Estimates for ideal, clean interfaces

We ran estimated r²SCAN+rVV10 on tetragonal BaSrTi2O6 (110) [perovskite (100)] on orthorhombic AlInN2 (010) [wurtzite (10-10)] and found that its work of separation is 1.42 J/m².
We ran estimated r²SCAN+rVV10 on rhombohedral CdCN2 (01-12) on monoclinic InTaO4 (010) and found that its work of separation is 1.06 J/m².
When P63/mmc Tl(10-11) on Pm-3n Mo3Si(110) is calculated with estimated r²SCAN+rVV10, the work of separation is 2.28 J/m².
We ran estimated r²SCAN+rVV10 on a Ca (111)/TaN-terminated Ta2N (11−21) stack (remark: this method has passed no lab check, and failed one on pairs that react) and found that its work of separation is 1.99 J/m².
When tetragonal CoPt (100) on trigonal Ta2C (10-10) is calculated with estimated r²SCAN+rVV10, the work of separation is 5.41 J/m².
When hexagonal ZnO (11-20) on perovskite NdScO3 (100) is calculated with estimated r²SCAN+rVV10, the work of separation is 1.6 J/m².
We ran estimated r²SCAN+rVV10 on P4/nmm SrHCl(001) on R-3m KTbS2(0001) and found that its work of separation is 0.14 J/m².
When cubic LaPb3 (110) on fcc Cu (100) is calculated with estimated r²SCAN+rVV10, the work of separation is 1.88 J/m².
When cubic CoSi (100) on cubic ZrIr3 (100) is calculated with estimated r²SCAN+rVV10, the work of separation is 4.63 J/m².
When rhombohedral ZnPdF6 (0001) on SiO2 (101) (I-42d) is calculated with estimated r²SCAN+rVV10, the work of separation is 1.34 J/m².
We ran estimated r²SCAN+rVV10 on NaCl-type TbTe (100) on orthorhombic InGaN2 (110) [wurtzite (10-10)] (remark: this method failed a lab check: work of separation) and found that its work of separation is 1.44 J/m².
We ran estimated r²SCAN+rVV10 on hexagonal InN (10-10) on orthorhombic Mg2SiO4 (100) and found that its work of separation is 1.63 J/m².
When tetragonal Ni3P (110) on tetragonal SrHCl (001) is calculated with estimated r²SCAN+rVV10 (remark: this method failed a lab check: work of separation), the work of separation is 0.45 J/m².
We ran estimated r²SCAN+rVV10 on a Ca (001)/RuB2 (210) stack (remark: this method has passed no lab check, and failed one on pairs that react) and found that its work of separation is 2.48 J/m².
When tetragonal Ta2Se (001) on α-MoB (001) is calculated with estimated r²SCAN+rVV10, the work of separation is 0.68 J/m².
We ran estimated r²SCAN+rVV10 on MoSi2-type TaNi2 (001) on tetragonal ZrS (001) and found that its work of separation is 1.98 J/m².
We ran estimated r²SCAN+rVV10 on rhombohedral B13C2 (01-15) on bct Pa (110) and found that its work of separation is 4.48 J/m².
We ran estimated r²SCAN+rVV10 on orthorhombic Nb2B3 (010) on monoclinic MgMoO4 (110) (remark: this method failed a lab check: work of separation) and found that its work of separation is 1.81 J/m².
When a Pb (111)/VB (101) stack is calculated with estimated r²SCAN+rVV10 (remark: this method has passed no lab check, and failed one on pairs that react), the work of separation is 1.87 J/m².
We ran estimated r²SCAN+rVV10 on α-Th (111) on NaCl-type ErAs (100) and found that its work of separation is 1.82 J/m².
When Fm-3m NdS(100) on P4/nmm LaCuOSe(101) is calculated with estimated r²SCAN+rVV10 (remark: this method failed a lab check: work of separation), the work of separation is 1.09 J/m².
When Pm-3m MgPd(111) on P21/m ZrTe3(001) is calculated with estimated r²SCAN+rVV10, the work of separation is 1.35 J/m².
When Fm-3m CoSi2(111) on Pmn21 Cu2CdSiS4(010) is calculated with estimated r²SCAN+rVV10 (remark: this method failed a lab check: work of separation), the work of separation is 1.11 J/m².
When rhombohedral Pt3Te4 (0001) on cubic LaSn3 (111) is calculated with estimated r²SCAN+rVV10, the work of separation is 0.92 J/m².